interface of AgNbO3 with KSb0.25Ta0.75O3, coherently strained to (001)-oriented KTaO3 | an ML model of a dielectric-dependent hybrid with spin–orbit coupling (remark: this method failed a lab check) | CBM of KTa0.75Sb0.25O3 relative to AgNbO3: 0.80 eV
interface of KTaO3 with KSb0.5Nb0.5O3, coherently strained to (001)-oriented BaTiO3 | an ML model of a dielectric-dependent hybrid with spin–orbit coupling (remark: this method failed a lab check) | CBM of KNb0.5Sb0.5O3 relative to KTaO3: 0.47 eV